Estimated by a model fitted to DFT

When Cmcm YGe₃(001) covered by Fm3̄m Au(100) is calculated with estimated r2SCAN+rVV10, the work of separation is 2.21 J/m².